ML-HSE06 predicts that the (11-20) surface of BaSrZn2O2Te2 [P3m1] (from the bulk band edges) has a valence band maximum below the vacuum level of 4.77 eV. ML-r2SCAN+rVV10 with HSE06 band edges predicts that antisite K on the Te sublattice (K_Te) in ordered Cs0.5K0.5Te [P-62m, hexagonal] (remark: further charges may be stable) has an ε(0/+) − Ev of 0.78 eV. an ML model of the study of a defect (r2SCAN, against HSE06's band edges) gives a Sc vacancy defect (Vac_Sc) in K2Sc3Al3Sn2O12 [Imm2, orthorhombic] (remark: further charges may be stable) an E_f(defect) at EF = (EV + EC)/2 for the most favorable chemical potentials of 2.64 eV. ML-r2SCAN gives amorphous Ge59Mg41 oxide (remark: a learned potential made the glass) an estimated energy gap including band tails of 3.49 eV.